ZrPd₁₅Ga₄ in P4/mmm, #123 by ML-r²SCAN → reflectance at a wavelength of 450 nm 61 %
MnZr2O4 in Fd-3m by ML-r²SCAN → reflectance at a wavelength of 450 nm 13 %